According to ML-r²SCAN+rVV10 with HSE06 band edges, Sb on Se's site in CdZnSe2 [Cm] (remark: further charges may be stable) has a transition level above valence band (0/-1) of 0.84 eV.
At the ML-hybrid DFT (HSE06) level, Co_Ge in trigonal BaCu2GeSe4 [#152] (remark: further charges may be stable) shows a transition level above valence band (0/-1) of 0.21 eV.
At the ML-DD-RSH-CAM level, C on P's site in Mg2SnSiP4 [I-4] (remark: further charges may be stable) shows a transition level above valence band (0/-1) of 0.46 eV.
At the ML-hybrid DFT (HSE06) level, Sn_i in rhombohedral H6O6Rb2Sn [#148] (remark: further charges may be stable) shows a transition level above valence band (0/-1) of 4.77 eV.
At the ML-hybrid DFT (HSE06) level, Mg_Cu in orthorhombic Cd2CuGaS4 [#31] (remark: further charges may be stable) shows a transition level above valence band (0/-1) of 2.23 eV.
According to ML-hybrid DFT (HSE06), N_O in orthorhombic CaO4Se [#63] (remark: further charges may be stable) has a transition level above valence band (0/-1) of 3.11 eV.
According to ML-r²SCAN+rVV10 with HSE06 band edges, N on S's site in NbS3 [P-1] (remark: further charges may be stable) has a transition level above valence band (0/-1) of 0.94 eV.
According to ML-hybrid DFT (HSE06), Ga_Mg in monoclinic MgMo2O7 [#5] (remark: further charges may be stable) has a transition level above valence band (0/-1) of 4.56 eV.